Surrogate-model predictions

Crystal  Symmetry  System  Theory  Remark  Result
m-HfO₂  -  carbon dopant on an oxygen site next to a tungsten dopant on a hafnium site  ML-predicted HSE06 hybrid DFT  shallow levels aren't counted  transition level below conduction band (-2/-3) 0.05 eV
sinoite (Si₂N₂O)  -  nitrogen vacancy next to a lithium interstitial  surrogate HSE06 hybrid DFT  shallow levels aren't counted  transition level below conduction band (+2/+1) 4.76 eV
wurtzite GaN  P6₃mc, No. 186  molybdenum dopant on a gallium site next to a tin dopant on a gallium site  ML-HSE06 hybrid DFT  shallow levels aren't counted  transition level below conduction band (+2/+1) 1.1 eV
molybdenite (MoS₂)  P6₃/mmc, No. 194  cobalt interstitial next to a nitrogen interstitial  ML-HSE06 hybrid DFT  shallow levels aren't counted  transition level below conduction band (+1/0) 1.15 eV
wurtzite AlN  P6₃mc, No. 186  chlorine dopant on a nitrogen site next to a tin dopant on an aluminum site  surrogate HSE06 hybrid DFT  shallow levels aren't counted  transition level below conduction band (0/-1) 0.48 eV
alpha-quartz SiO2  P3221  interstitial Be next to interstitial O  ML-predicted HSE06 hybrid DFT  shallow levels aren't counted  transition level below conduction band (+1/0) 4.19 eV
h-BN  -  magnesium dopant on a boron site next to a tungsten dopant on a boron site  ML-predicted HSE06 hybrid DFT  shallow levels aren't counted  transition level below conduction band (+2/+1) 3.82 eV
4H-SiC  -  chlorine dopant on a carbon site next to an indium dopant on a silicon site  ML-HSE06 hybrid DFT  shallow levels aren't counted  transition level below conduction band (-1/-2) 0 eV
ZB GaAs  -  sodium dopant on a gallium site next to a silicon dopant on an arsenic site  ML-estimated HSE06 hybrid DFT  shallow levels aren't counted  transition level below conduction band (+1/0) 1.31 eV
monoclinic ordered Hf₀.₅Zr₀.₅O₂  Pc, No. 7  beryllium dopant on a hafnium site next to a scandium dopant on a hafnium site, long-range-ordered alloy  ML-estimated HSE06 hybrid DFT  shallow levels aren't counted  transition level below conduction band (-1/-3) 3.81 eV
2H-WSe₂  -  indium dopant on a tungsten site next to a lithium dopant on a tungsten site  ML-HSE06 hybrid DFT  shallow levels aren't counted  transition level below conduction band (-2/-3) 0.42 eV
3C-GaP  -  tin dopant on a gallium site next to a chromium interstitial  estimated HSE06 hybrid DFT  shallow levels aren't counted  transition level below conduction band (+2/+1) 1.33 eV
wurtzite ZnO  P6₃mc, No. 186  phosphorus dopant on a zinc site next to a hydrogen interstitial  ML-HSE06 hybrid DFT  shallow levels aren't counted  transition level below conduction band (+2/0) 0.05 eV
monoclinic Ga₂O₃  -  chlorine dopant on an oxygen site next to a nickel interstitial  surrogate HSE06 hybrid DFT  shallow levels aren't counted  transition level below conduction band (+2/+1) 1.37 eV